{"compound": "melt-quenched amorphous Ga0.17Ge0.55Te0.08S0.2", "method": "ML-r²SCAN+D3", "remark": "a learned potential made the glass", "formation energy [eV/atom]": -0.2}
{"compound": "C9H6O2", "space_group": "P-1", "method": "ML-r²SCAN+rVV10", "formation energy [eV/atom]": -0.2}
{"compound": "Er2CrS4", "space_group": "Pca21", "method": "ML-r²SCAN", "static dielectric constant": 19}
{"compound": "Ir2ZnS4", "space_group": "Fd-3m, No. 227", "system": "neutral Ir vacancy, Ir-rich", "method": "ML-r²SCAN+rVV10", "formation energy [eV]": 2.8}
{"compound": "PdRh2Mg6", "space_group": "Immm, No. 71", "method": "ML-r²SCAN", "predicted band gap [eV]": 0.0}
{"compound": "YAg4Mg", "space_group": "F-43m", "method": "ML-r²SCAN", "shear modulus [GPa]": 31}
{"compound": "Au3AgV8S16", "space_group": "P4mm, No. 99", "method": "ML-r²SCAN", "phonon-limited resistivity at 300 K [μΩ cm]": 161}
{"compound": "(10-13)-oriented Ni5Sr surface", "space_group": "P6/mmm, No. 191", "method": "ML-r²SCAN", "surface energy [J/m2]": 1.6}
{"compound": "Cr(110) on Sr-ended SrSnO3(010) (orthorhombic perovskite structure)", "method": "ML-r²SCAN+rVV10 with HSE06 band edges", "electron barrier [eV]": 0.0}
{"compound": "ZrN(100)/MgF2(100) interface, lattice match 2", "method": "ML-r²SCAN+rVV10 with HSE06 band edges", "remark": "this method failed a lab check", "electron barrier [eV]": 1.5}
{"compound": "calcium orthostannate", "space_group": "P4122, No. 91", "method": "ML-r²SCAN", "mean linear thermal expansion at 300 K [ppm/K]": 7}
{"compound": "Al0.75In0.25Sb/Al0.9375In0.0625Sb heterostructure, strained to InP (110)", "method": "ML-HSE06 with spin–orbit coupling", "remark": "this method failed a lab check", "hole barrier from the first layer into the second [eV]": 0.2}
{"compound": "GaNb4C2N", "space_group": "P-6m2, No. 187", "method": "ML-r²SCAN", "mean linear thermal expansion at 300 K [ppm/K]": 7}
{"compound": "MnP4O12", "space_group": "Pbcn, No. 60", "method": "ML-r²SCAN+U", "mean electron effective mass [m_e]": 11}
{"compound": "hexagonal La(0001)/hexagonal CdS(10-10) interface", "method": "ML-r²SCAN+rVV10 with HSE06 band edges", "remark": "this method failed a lab check", "electron barrier [eV]": 0.0}
{"compound": "LiZr", "space_group": "Pnma, No. 62", "system": "Li–Zr antisite pair, charge: 0", "method": "ML-r²SCAN", "energy to exchange two nearby atoms [eV]": 0.7}
{"compound": "Hf16Sr15TeO48", "space_group": "P1, No. 1", "method": "ML-r²SCAN", "predicted band gap [eV]": 2.5}
{"compound": "In0.5Al0.5As0.875P0.125/InP0.625As0.375 heterostructure, strained to GaSb (001)", "method": "ML-HSE06 with spin–orbit coupling", "remark": "this method failed a lab check", "hole barrier from the first layer into the second [eV]": 0.0}
{"compound": "silver(I) phosphate", "space_group": "P-43n, No. 218", "system": "Ag vacancy diffusion, ion charge: 1, path: the easiest", "method": "ML-r²SCAN on a learned potential's paths", "migration barrier [eV]": 0.0}
{"compound": "In0.25Al0.125Ga0.625As/GaAs heterostructure, strained to GaP0.875Sb0.125 (001)", "method": "ML-HSE06 with spin–orbit coupling", "remark": "this method failed a lab check", "hole barrier from the first layer into the second [eV]": 0.0}
{"compound": "ZrScW4", "space_group": "F-43m", "system": "(111) surface", "method": "ML-BEEF-vdW, on RPBE's structures", "adsorption energy of S by BEEF-vdW [eV]": -3.5}
{"compound": "crystalline NbW electrode on a-ZrO2, with 7 O/nm² at the interface", "method": "ML-r²SCAN", "remark": "a learned potential made the glass; this method failed a lab check", "effective work function [eV]": 4.1}
{"compound": "Al4NbPO10", "space_group": "Cm, No. 8", "method": "ML-HSE06", "electronic permittivity": 3.4}
{"compound": "lanthanum tantalum oxynitride", "space_group": "Pna21, No. 33", "method": "ML-HSE06", "electronic permittivity": 7.6}